triclinic Ta7Te6 in P-1, #2, (110) slab; ML-RPBE; RPBE-calculated adsorption energy E_ads for CO: -1.05 eV
orthorhombic ruthenium diboride in Pnma, #62, (010) slab; an ML model of the study of adsorption in HSE06 (starting from r2SCAN's structures); adsorption energy E_ads of OH calculated with the HSE06 hybrid functional: -0.89 eV
orthorhombic MnCu3Sn4 in Cmce, #64, (010) slab; ML-RPBE; RPBE-calculated adsorption energy E_ads for CO: -0.70 eV
trigonal NaV3As3Te in P3m1, #156, (01-13) slab; an ML model of the study of adsorption in HSE06 (starting from r2SCAN's structures); Ead of O using HSE06: -0.56 eV
monoclinic NiPd6Sb in C2/m, #12, (001) slab; ML-RPBE; H adsorption energy (RPBE): -0.33 eV
trigonal NiHf4Se8 in P3m1, #156, (0001) slab; ML-r²SCAN; DFT-r2SCAN adsorption energy of atomic fluorine: 0.28 eV
cubic ZrPd2Pb in Fm-3m, #225, (110) slab; ML-RPBE; H adsorption energy (RPBE): -0.36 eV
rhombohedral AuIn2Sn in R-3m, #166, (0001) slab; an ML model of the study of adsorption in HSE06 (starting from r2SCAN's structures); Ead of O using HSE06: 1.11 eV
PtZn3Ge2 in Cmc21, (100) surface; an ML model of the study of adsorption in HSE06 (starting from r2SCAN's structures); adsorption energy E_ads of H2O calculated with the HSE06 hybrid functional: -0.35 eV
monoclinic Y4CN2 in Cm, #8, (111) slab; ML-r²SCAN; DFT-r2SCAN adsorption energy of atomic hydrogen: -1.32 eV
tetragonal BaFeB in P4/nmm, #129, (001) slab; ML-RPBE; H adsorption energy (RPBE): -0.47 eV
cubic MoCdSb in F-43m, #216, (210) slab; ML-RPBE; H adsorption energy (RPBE): -0.35 eV
cubic CoGeO in P2_13, #198, (100) slab; an ML model of the study of adsorption in HSE06 (starting from r2SCAN's structures); Ead of S using HSE06: -0.33 eV
monoclinic Cs2OTe3 in P2_1/c, #14, (11-1) slab; ML-BEEF-vdW, on RPBE's structures; E_ads of CH3 (BEEF-vdW): 1.18 eV
FrRb4Au5 in P4/mmm, (112) surface; ML-RPBE; H adsorption energy (RPBE): 0.16 eV
tetragonal TiGa2Ge in P4/mmm, #123, (111) slab; ML-r²SCAN; DFT-r2SCAN adsorption energy of atomic hydrogen: 0.05 eV